Approximate values from a learned model for materials that may not exist.

Mg10Nb3Cu3O9 in Fmm2, (010) surface by ML-r2SCAN -> DFT-r2SCAN adsorption energy of atomic hydrogen -0.5 eV
C32H22Cl2N2O4Pd (1-12) surface in P-1, triclinic by ML-RPBE -> C adsorption energy (RPBE) 4.4 eV
Zn3ZrHfO7 (210) surface in P1, triclinic by an ML model of the study of adsorption in HSE06 (starting from r2SCAN's structures) -> H2O adsorption energy (HSE06) -1.1 eV
Bi4SnIn3Te8 (001) surface in Cccm, orthorhombic by an ML model of the study of adsorption in HSE06 (starting from r2SCAN's structures) -> HSE06 adsorption energy of H 0.2 eV
CdSmSbSe in R3m, (11-23) surface by ML-RPBE -> OOH adsorption energy (RPBE) 2.8 eV
IrFe2Mn (101) surface in P4/mmm, tetragonal by ML-RPBE -> O adsorption energy (RPBE) -0.7 eV
Nb5SrTe2H6 (302) surface in I2_12_12_1, orthorhombic by ML-RPBE -> H adsorption energy (RPBE) -0.6 eV
GaYSb (210) surface in Pnma, orthorhombic by ML-RPBE -> H adsorption energy (RPBE) -0.1 eV
Ga5Fe28Te8 (111) surface in P4/m, tetragonal by ML-RPBE -> OH adsorption energy (RPBE) -0.4 eV
MoInO3 (001) surface in Cm, monoclinic by ML-r2SCAN -> ΔE_OOH* (r2SCAN) 2.9 eV
Mo6TbS8 (100) surface in Pm, monoclinic by an ML model of the study of adsorption in HSE06 (starting from r2SCAN's structures) -> HSE06 adsorption energy of H 0.0 eV
ZnSiAsP (110) surface in I2_12_12_1, orthorhombic by ML-RPBE -> H adsorption energy (RPBE) -0.2 eV